Estimates, from a fitted model

For Ir₂PbO₆: ML-estimated refraction index ≈ 1.44